In0.1875Ga0.8125As0.4375Sb0.5625/In0.1875Al0.8125Sb on InAs(001); ML-HSE06 + SOC (remark: this method failed a lab check); electron barrier from In₀.₁₈₇₅Ga₀.₈₁₂₅As₀.₄₃₇₅Sb₀.₅₆₂₅ into In₀.₁₈₇₅Al₀.₈₁₂₅Sb 0.9 eV
Pt₃TiB (space group P-3m1); ML-PBEsol; estimated band gap 0.0 eV
a-SiO₂/a-HfO₂ heterostructure with a ternary oxide interlayer of 50 cation% Ge and 50 cation% Nb; ML-r2SCAN (remark: a learned potential made the glass; this method failed a lab check; the HfO2 is largely crystalline); V_t shift -0.15 V
PdTb₂O₄ (space group Cmce); ML-r2SCAN (remark: 4f levels left out); estimated band gap 0.5 eV
AlIn₅La₆ (space group Immm); ML-r2SCAN; E_f -0.6 eV per atom
Zr₄BTe(010) (space group P2/m); ML-BEEF-vdW, on RPBE's structures; OH adsorption energy (BEEF-vdW) -2.3 eV
P-43m Cu3TaS4(100) on Im-3 IrP3(100); ML-r²SCAN+rVV10 with HSE06 band edges; hole barrier from Cu₃TaS₄ into IrP₃ -1.3 eV
AgNi₇GdNa₂O₁₆ (space group P6₃/mmc), neutral Gd vacancy, Gd-rich conditions; ML-r2SCAN; formation energy 12.3 eV
face-centered cubic Th(100) contact to hexagonal BeO(0001)A; ML-r²SCAN+rVV10 with HSE06 band edges (remark: this method failed a lab check); electron injection barrier 4.2 eV
ordered ZnTe₀.₅Se₀.₅ (space group P-4m2); ML-r2SCAN; directionally averaged lattice thermal conductivity κ_l at 300 K for a monoisotopic composition (Peierls–Boltzmann equation, r2SCAN) 14 W/(m·K)
amorphous Si66B34 oxynitride with 18% N; ML-r²SCAN with HSE06's shift (remark: a learned potential made the glass; this method failed a lab check); estimated Tauc band gap 5.9 eV
cubic ScN(100)/monoclinic Bi₂Se₃O₁₀(110) stack; ML-r²SCAN+rVV10 (remark: this method failed a lab check); interfacial work of separation 0.8 J/m2